Surrogate-model predictions

Compound  Space group  Case  Theory  Migration enthalpy [eV]
Y2O3  Ia-3  Te migration by the vacancy mechanism, bixbyite, on O's site, paired with a vacancy of O, charge -2  estimated r2SCAN  3.31